At the ML-r²SCAN+rVV10 with HSE06 band edges level, In (110) (I4/mmm) deposited on Ba₂ZnO₃ (001) (C2/c) (remark: this method failed a lab check) shows an electron Schottky barrier of 1.36 eV.